Estimated by a model fitted to DFT

| formula | functional | remark | work of separation [J/m²] |
|---|---|---|---|
| NaRhO₂(10-14) [R-3m]/germanium telluride (100) [Fm-3m] | ML-estimated r²SCAN+rVV10 | - | 1.27 |
| zirconium molybdate (20-1) [C2/c]/MgMoN₂(0001) [P6₃/mmc] | ML-estimated r²SCAN+rVV10 | - | 2.01 |
| TaNi₂(001) [I4/mmm]/tribarium silicate (001) [I4/mcm] | ML-estimated r²SCAN+rVV10 | this method failed a lab check: work of separation | 1.23 |
| interface between antimony(0001) and baddeleyite-structured hafnium oxide (001) | ML-estimated r²SCAN+rVV10 | this method failed a lab check: a work of adhesion's change between two substrates | 0.45 |